| Crystal | Symmetry | System | Method | Remark | Valence band maximum below the vacuum level [eV] |
|---|---|---|---|---|---|
| CsCdBr2Cl | P4/mmm | (211) surface | ML-r²SCAN | - | 6.9 |
| Be2PdBr6(0 1 0) | No. 53 | - | ML-r²SCAN | - | 6.8 |
| lanthanum phosphide(10-10) | No. 186 | - | ML-r2SCAN+rVV10 | - | 3.8 |
| SmAcBe2O5(1 1 -1) | No. 14 | - | ML-r²SCAN | 4f levels left out | 5.2 |
| ZnAs2 | P21/c | (111) surface | ML-r²SCAN | - | 4.8 |
| BaMgSn2Se6(1 -1 1) | No. 2 | - | ML-r2SCAN+rVV10 | - | 5.8 |
| Au2ZnTl2S5(3 0 1) | No. 20 | - | ML-r²SCAN | - | 5.3 |
| ZnInHfAs3(0 1 0) | No. 8 | - | ML-r2SCAN+rVV10 | - | 5.1 |
| C9H7CrO3(1 -1 0) | No. 1 | - | ML-r²SCAN | - | 5.2 |
| BiPaO4 | P-1 | (010) surface | ML-r²SCAN | - | 5.7 |
| Ca3Al2Ti3O12(1 1 0) | No. 230 | - | ML-r²SCAN | - | 6.2 |
| HfZrRh2Sb2 | P-4m2 | (001) surface | ML-GGA-PBEsol | - | 3.7 |
| Cd4Ga6Si10O35(1 0 -1) | No. 12 | - | ML-r²SCAN | - | 7.1 |
| ordered CdTe0.5S0.5(0 0 1) | No. 115 | - | ML-r²SCAN | - | 5.6 |
| LiAt·H2O(0 0 1) | No. 51 | - | ML-r²SCAN | - | 5.5 |
| CaAlSnH(11-20) | No. 156 | - | ML-r2SCAN+rVV10 | - | 4.3 |